Estimated by a model fitted to DFT

Formula	Symmetry	System	Functional	Binding energy (positive if they attract) (Fermi level at the conduction band's bottom) [eV]
ZnGaInO4	P2/m, No. 10	complex formed by P replacing Ga and Fe replacing In, an ordered alloy	estimated hybrid DFT (HSE06)	0.59